Compound  Theory  Remark  Work of separation [J/m^2]
Ca (111)/Sn-ended SrSnO3 (010) interface  ML-r2SCAN+rVV10  this method failed a lab check  3.4
RuAl (110)/rutile-structured SiO2 (110) interface  ML-r2SCAN+rVV10  this method failed a lab check  1.2
Al (001)/Li2O (111) interface  ML-r2SCAN+rVV10  this method failed a lab check  0.4
NiAl (110)/corundum-structured Ga2O3 (0001) interface  ML-r2SCAN+rVV10  this method failed a lab check  1.5
Zn (0001)/Nb2O5 (100) interface  ML-r2SCAN+rVV10  this method failed a lab check  0.5
Sc (0001)/ZrO2-ended BaZrO3 (001) interface  ML-r2SCAN+rVV10  this method failed a lab check  1.9
Re (0001)/Sr-ended SrHfO3 (101) interface  ML-r2SCAN+rVV10  this method failed a lab check  1.1
Ca(001) on TiN(001) (rock salt structure)  ML-r2SCAN+rVV10  this method failed a lab check  1.1
CuZn (110)/WO3 (001) interface  ML-r2SCAN+rVV10  this method failed a lab check  0.7
Au(111) on KBr(110) (rock salt structure)  ML-r2SCAN+rVV10  this method failed a lab check  0.4
Zn(0001) on In2O3(0001) (corundum structure)  ML-r2SCAN+rVV10  this method failed a lab check  1.1
Ni(111) on TiO2-ended BaTiO3(001) (cubic perovskite structure)  ML-r2SCAN+rVV10  this method failed a lab check  1.8
Sc (0001)/Nb-ended Nb2AlC (0001) interface  ML-r2SCAN+rVV10  this method failed a lab check  3.7
TiN (001)/Sr-ended SrVO3 (001) interface  ML-r2SCAN+rVV10  this method failed a lab check  0.9
Ir (111)/MoSi-ended Mo5Si3 (110) interface  ML-r2SCAN+rVV10  this method failed a lab check  5.2
Ru(0001) on Ta2B(101) (CuAl2 structure)  ML-r2SCAN+rVV10  this method failed a lab check  5.3
Sn (100)/CeO2 (111) interface  ML-r2SCAN+rVV10  this method failed a lab check  0.8
CoAl(110) on WSi2(110) (molybdenum disilicide structure)  ML-r2SCAN+rVV10  this method failed a lab check  4.1
Co (0001)/PtSi (111) interface  ML-r2SCAN+rVV10  this method failed a lab check  3.3
AgMg (110)/MoO2 (100) interface  ML-r2SCAN+rVV10  this method failed a lab check  1.6
Mg (0001)/Ni2Si (101) interface  ML-r2SCAN+rVV10  this method failed a lab check  2.5
Sb (0001)/VC (110) interface  ML-r2SCAN+rVV10  this method failed a lab check  1.7
Cu (111)/RuB2 (110) interface  ML-r2SCAN+rVV10  this method failed a lab check  3.5
In (101)/SnO (001) interface  ML-r2SCAN+rVV10  this method failed a lab check  0.4
Os (0001)/LaScO3 (010) interface  ML-r2SCAN+rVV10  this method failed a lab check  1.4
Al (111)/Ni2Si (101) interface  ML-r2SCAN+rVV10  this method failed a lab check  3.1
Ni (111)/TiSi-ended Ti5Si3 (10−11) interface  ML-r2SCAN+rVV10  this method failed a lab check  4.1
Ga (010)/CaTiO3 (100) interface  ML-r2SCAN+rVV10  this method failed a lab check  0.9
Pd (111)/Ta2Si (112) interface  ML-r2SCAN+rVV10  this method failed a lab check  4.8
Ce (001)/SrMoO4 (112) interface  ML-r2SCAN+rVV10  this method failed a lab check  1.7
CuPd(110) on Al-ended Ti3AlC2(0001) (312 MAX structure)  ML-r2SCAN+rVV10  this method failed a lab check  3.9
Rh(111) on MoN(10−10) (δ-MoN structure)  ML-r2SCAN+rVV10  this method failed a lab check  3.4